Estimates for ideal, clean interfaces

According to ML-r2SCAN+rVV10, R-3m PdCoO2(01-12) on P-6m2 NbN(10-10) has a work of separation of 2.44 J/m².
According to ML-r2SCAN+rVV10, a magnesium iodide (0001) (P-3m1)/lanthanum gallate (110) (Pnma) junction has a work of separation of 0.27 J/m².